Machine-learning estimates, not calculations

{"formula": "film of Ca4Bi2O(001) (I4/mmm) on rubidium sulfide (111) (Fm-3m)", "xc": "estimated r²SCAN+rVV10", "work of separation [J/m²]": 0.42}
{"formula": "film of calcium hydride bromide (001) (P4/nmm) on tin monoxide (001) (P4/nmm)", "xc": "estimated r²SCAN+rVV10", "work of separation [J/m²]": 0.29}
{"formula": "film of ruthenium aluminide (110) (Pm-3m) on LiC(011) (Immm)", "xc": "estimated r²SCAN+rVV10", "remark": "this method failed a lab check: work of separation", "work of separation [J/m²]": 2.27}
{"formula": "film of scandium diboride (11-20) (P6/mmm) on Pd3Te2(010) (Cmcm)", "xc": "estimated r²SCAN+rVV10", "work of separation [J/m²]": 2.72}
{"formula": "film of magnesium germanium arsenide (001) (I-42d) on barium stannate (100) (Pm-3m)", "xc": "estimated r²SCAN+rVV10", "work of separation [J/m²]": 1.67}
{"formula": "film of RbTbSe2(11-20) (R-3m) on SrMg2Sb2(0001) (P-3m1)", "xc": "estimated r²SCAN+rVV10", "work of separation [J/m²]": 0.71}
{"formula": "anti-CdI2-structured diniobium carbide (0001)/gold(001) interface", "xc": "estimated r²SCAN+rVV10", "remark": "this method has passed no lab check, and failed one on pairs that react", "work of separation [J/m²]": 4.22}
{"formula": "film of hafnium nitride (100) (Fm-3m) on zirconium monotelluride (10-10) (P-6m2)", "xc": "estimated r²SCAN+rVV10", "work of separation [J/m²]": 1.19}
{"formula": "film of ruthenium diboride (001) (Pmmn) on barium chloride (100) (Pnma)", "xc": "estimated r²SCAN+rVV10", "remark": "this method failed a lab check: work of separation", "work of separation [J/m²]": 0.89}
{"formula": "film of V3B2(201) (P4/mbm) on scandium fluoride (110) (Pm-3m)", "xc": "estimated r²SCAN+rVV10", "remark": "this method failed a lab check: work of separation", "work of separation [J/m²]": 1.43}
{"formula": "film of molybdenum disilicide (110) (I4/mmm) on lutetium(0001) (P6_3/mmc)", "xc": "estimated r²SCAN+rVV10", "work of separation [J/m²]": 3.46}
{"formula": "Fd-3m Ge(111) on R-3m TlBiS2(0001)", "xc": "estimated r²SCAN+rVV10", "work of separation [J/m²]": 0.6}
{"formula": "CuPd(110) on Mg-ended KMgF3(001) (cubic perovskite structure)", "xc": "estimated r²SCAN+rVV10", "remark": "this method failed a lab check: a work of adhesion's change between two substrates", "work of separation [J/m²]": 0.6}
{"formula": "film of YPt2(111) (Fd-3m) on SrZn2As2(0001) (P-3m1)", "xc": "estimated r²SCAN+rVV10", "remark": "this method failed a lab check: work of separation", "work of separation [J/m²]": 1.95}
{"formula": "film of Sr2Ru3O10(10-1) (C2/m) on neodymium monosulfide (100) (Fm-3m)", "xc": "estimated r²SCAN+rVV10", "work of separation [J/m²]": 3.67}
{"formula": "film of copper indium oxide (01-12) (R-3m) on cuprous oxide (110) (Pn-3m)", "xc": "estimated r²SCAN+rVV10", "work of separation [J/m²]": 1.43}
{"formula": "P42/mnm TaO2(100) on P41212 TeO2(101)", "xc": "estimated r²SCAN+rVV10", "remark": "this method failed a lab check: work of separation", "work of separation [J/m²]": 2.01}
{"formula": "film of yttrium hexaboride (111) (Pm-3m) on SrAg5(0001) (P6/mmm)", "xc": "estimated r²SCAN+rVV10", "work of separation [J/m²]": 1.61}
{"formula": "film of nickel monoaluminide (111) (Pm-3m) on titanium aluminide (001) (P4/mmm)", "xc": "estimated r²SCAN+rVV10", "work of separation [J/m²]": 4.4}
{"formula": "film of molybdenum(100) (Im-3m) on tetracalcium trialuminate (100) (I-43m)", "xc": "estimated r²SCAN+rVV10", "remark": "this method failed a lab check: work of separation", "work of separation [J/m²]": 1.99}
{"formula": "film of zirconium monosulfide (001) (P4/nmm) on cadmium selenide (110) (F-43m)", "xc": "estimated r²SCAN+rVV10", "remark": "this method failed a lab check: work of separation", "work of separation [J/m²]": 0.48}
{"formula": "film of yttrium hexaboride (110) (Pm-3m) on rubidium hexachlorostannate (110) (Fm-3m)", "xc": "estimated r²SCAN+rVV10", "remark": "this method failed a lab check: work of separation", "work of separation [J/m²]": 1.3}
{"formula": "film of terbium arsenide (100) (Fm-3m) on YPd3(111) (Pm-3m)", "xc": "estimated r²SCAN+rVV10", "work of separation [J/m²]": 2.07}
{"formula": "film of Ba2Nb5O9(001) (P4/mmm) on iridium triphosphide (100) (Im-3)", "xc": "estimated r²SCAN+rVV10", "remark": "this method failed a lab check: work of separation", "work of separation [J/m²]": 1.81}